Estimates from a network trained on simulations for materials that may not exist (not first-principles results)

- monolayer α-In2Se3 (octahedral In down) on Cd(0001): ML-r²SCAN+rVV10 energy per unit area to separate the interface into unrelaxed slabs 0.55 J m⁻²
- monolayer α-In2Se3 (tetrahedral In down) on Ni(111): ML-r²SCAN+rVV10 energy per unit area to separate the interface into unrelaxed slabs 1.28 J m⁻²
- ZrSiTe/single-layer PbI2: ML-r²SCAN+rVV10 energy per unit area to separate the interface into unrelaxed slabs 0.19 J m⁻²
- TiS2/single-layer BiOCl: ML-r²SCAN+rVV10 energy per unit area to separate the interface into unrelaxed slabs 0.22 J m⁻²